# Estimates from a network trained on simulations for known or invented materials

Formula	Space group	Theory	Solar energy absorption of an opaque layer [%]
NbVMoPt	#216	ML-r²SCAN	35.3
Ba2Sb2Nb	#15	ML-r²SCAN	62.8